Machine-learning estimates, not calculations

{"formula": "baddeleyite-type hafnium dioxide", "case": "Li–vacancy complex (Li_Hf–Va_O)", "xc": "estimated HSE06 hybrid DFT", "E_b (positive means attraction) for Li_Hf (q = -3) + Va_O (q = +2) ⇌ (Li_Hf–Va_O) (q = -1) [eV]": 2.6}